Rough figures, taken from calculations and perturbed at random

Calculations on interstitial Cr atoms with charge +1 in Si3N4 [P63/m] (β-phase, unpaired electrons: 5) with approximate r2SCAN yield an energy barrier for diffusion (excluding formation) (along [0 0 1]) of 0.03 eV.

With approximate HSE06, we obtain for Hf in place of one Si atom beside C substituting for O in alpha-quartz SiO2 [P3221] (remark: C_O–Hf_Si(+2) may not be converged; the host may rearrange around C_O–Hf_Si(+2)) a stabilization energy of the pair in C_O(+2) + Hf_Si(0) → C_O–Hf_Si(+2) of 1.03 eV.

Calculations on Ni interstitial with charge 0 in HfO2 [P21/c] (monoclinic) with approximate HSE06 yield an energy barrier for diffusion (excluding formation) (within the (1 0 0) plane) of 1.47 eV.

With approximate HSE06, we obtain for a nearest-neighbor pair of a H_i interstitial and Mg on the Si site in 4H-SiC a binding energy (positive if they attract) (Mg_Si(0) + H_i(+1) → Mg_Si–H_i(+1)) of 1.4 eV.

With approximate HSE06, we obtain for interstitial F beside a S atom occupying a Si site in diamond cubic Si [Fd-3m] a binding energy (positive if they attract) (S_Si(+1) + F_i(-1) → S_Si–F_i(0)) of 1.81 eV.

With approximate HSE06, we obtain for the C_O-Ti_Al complex in α-Al2O3 (remark: C_O–Ti_Al(-3) has rearranged away from the named sites) a transition level above valence band (-2/-3) of 7.48 eV.

With approximate HSE06, we obtain for a complex of a C_N substitution and the nitrogen vacancy in cubic BN (remark: C_N–v_N can rearrange into a lower defect; v_N can rearrange into a lower defect) a fixed-charge binding energy for C_N(-1) + v_N(-1) → C_N–v_N(-2) of -0.47 eV.

Calculations on a vacancy left by a missing Zr atom and Ta at a site normally held by Hf side by side in Hf0.5Zr0.5O2 in hafnia's polar orthorhombic form, with Hf and Zr in alternate (001) planes with approximate HSE06 (remark: Ta_Hf–v_Zr can rearrange into a lower defect) yield a thermodynamic -1/-3 level above the valence band of 1.41 eV.

Calculations on Fe on interstitial sites in charge state 0 in YF3 [Pnma] (orthorhombic, unpaired electrons: 2) with approximate HSE06 (remark: The lowest form's or the saddle's largest moves, in the smaller cell and then in HSE06, add up to over 0.8 Å, so HSE06's value is less sure) yield an activation energy for migration (along [0 1 0]) of 0.05 eV.

Calculations on the F-on-O substitution and the Zn monovacancy side by side in wurtzite ZnO [P63mc] with approximate HSE06 yield a complex binding energy, F_O(+1) + v_Zn(-2) → F_O–v_Zn(-1) of 1.86 eV.

Calculations on interstitial calcium diffusion in ZnSe [F-43m] (zinc-blende, charge +2) with approximate HSE06 yield an energy barrier for diffusion (excluding formation) (in all three dimensions) of 0.6 eV.

Calculations on vacancy-mediated Cu diffusion in Ni [Fm-3m] (fcc, on Ni's site, paired with a vacancy of Ni) with approximate r2SCAN yield a migration barrier (in all three dimensions) of 1.35 eV.

Calculations on vacancy-assisted Na on Ca sites (with V_Ca) in the -3 charge state in fluorite CaF2 with approximate r2SCAN (remark: The guest and the vacancy have formal charges of one sign, so they may repel, and be kept together only by the definition) yield a migration energy (in all three dimensions) of 1.75 eV.

Calculations on the H interstitial and Te on the As sublattice side by side in zinc-blende GaAs with approximate HSE06 yield a neutral-state association energy of 2.05 eV.

Calculations on F substituting for O paired with a H interstitial in tetragonal SrTiO3 with approximate HSE06 (remark: sensitive to the host's soft mode; the perfect host can distort, which the reference lacks) yield a binding energy with pair and constituents neutral of -0.62 eV.

Calculations on Ga on the Cd site next to a Te vacancy in zinc-blende CdTe [F-43m] with approximate HSE06 yield a ε(+3/+1) referenced to the valence band edge of 0.12 eV.